Surrogate-model predictions for possibly hypothetical materials.

Crystal; Space group; Case; Functional; Remark; Result
Sc3As2; P-3m1; -; ML-r2SCAN meta-GGA; -; electron-phonon resistivity at 300 K 48 μΩ·cm
diyttrium carbide (10-14)/magnesium oxide (100); -; -; ML-r2SCAN+rVV10 with HSE06 band edges; this method failed a lab check; Schottky barrier to the conduction band 2.12 eV
SiPO3N; P21; -; ML-HSE06 hybrid DFT; -; estimated electronic band gap 7.10 eV
lithium terbium tetraphosphate; C2/c; (1 1 -1)-oriented surface; ML-r2SCAN meta-GGA; 4f levels left out; ionization energy 8.09 eV
Mg2Ti6IrRh2; Pna21; -; ML-r2SCAN, from the Fermi surface; -; ⟨ħω_p⟩ 1.95 eV
crystalline V3Pt–zirconia interface, with 4.5 O/nm² at the interface; -; -; ML-r2SCAN meta-GGA; a learned potential made the glass; unrelaxed W_sep 3.68 J m-2
NbMnGe on top of gallium phosphide (110); -; -; ML-r2SCAN meta-GGA; -; interface energy 1.33 J m-2
Sc21.4Hf15.5O63.1 glass; -; -; ML-r2SCAN+rVV10; a learned potential made the glass; density (d) 6.50 g cm⁻³